Estimates, from a fitted model

# ML-estimated band gap [eV]; ML-estimated enthalpy of formation from the elements [eV atom⁻¹]
Ga$_{3}$As$_{2}$P, 1.8 -0.46
Sr$_{3}$Ga$_{2}$Ge$_{3}$O$_{12}$, 4.7 -2.58
Co$_{1.4}$Sc$_{1.6}$BiO$_{6}$, 1.6 -2.32
Ru$_{1.2}$La$_{4.8}$Cu$_{32}$Se$_{21}$ (P31m), 0.9 -0.55
AgGa$_{0.2}$In$_{0.8}$Te$_{2}$, 1.0 -0.30
BaZrS$_{1.1}$Se$_{1.9}$, 1.4 -1.98
Na$_{1.3}$Li$_{0.7}$S, 3.7 -1.37
RbMn$_{2}$H$_{2}$Br$_{3}$O$_{13}$, 2.3 -0.76
Tl$_{6}$TeI$_{3.2}$Br$_{0.8}$, 1.7 -0.56
BaScCuO$_{3}$, 3.3 -2.84
Cs3Sc4Sb3Te6Se9, 1.0 -1.06
BaScNaS3, 2.9 -2.13
Cu$_{1.9503}$Ag$_{0.0197}$Zn$_{0.98}$Ge$_{0.09}$Si$_{0.93}$Se$_{4}$, 2.1 -0.51
AgGa3As2Se2, 1.2 -0.46
Zr2Sb3C4ClO12, 3.6 -1.81
LiNbSe$_{2}$, 1.0 -1.23
Sr$_{2}$Cr$_{2}$O$_{5}$, 1.9 -2.72
P$_{0.98}$Sn$_{0.02}$, 1.0 -0.01
Sn0.98Ge0.02Te, 0.22 -0.31
Al$_{0.12}$Ga$_{0.38}$In$_{0.5}$As$_{0.92}$Sb$_{0.08}$, 0.9 -0.34
AgAl0.97In0.03Te2, 2.2 -0.43
LiYb(AsS$_{3}$)$_{2}$, 1.6 -0.85
Sr$_{3}$Se$_{4}$, 1.9 -1.93
YAgSb$_{4}$O$_{12}$, 3.2 -1.85